Estimates, from a fitted model

Columns: ML-estimated band gap [eV]; ML-estimated bulk modulus [GPa]
BaTe<sub>0.8</sub>Se<sub>0.2</sub>O<sub>2</sub> 2.56 49.2
BaGaInTe4 1.41 23.1
SbAgSe<sub>2</sub>O<sub>7</sub> 3.39 43.1
RbLa0.05Ga0.95O2 4.68 69
Al13Ag0.2Tl2.8S21 (Cm) 3.25 31.7
CrBi<sub>2</sub>(PbO<sub>2</sub>)<sub>6</sub> 2.14 38.2
TlTe<sub>2</sub>O<sub>6</sub> 1.98 98
CuBi(PS<sub>3</sub>)<sub>2</sub> 1.48 32.5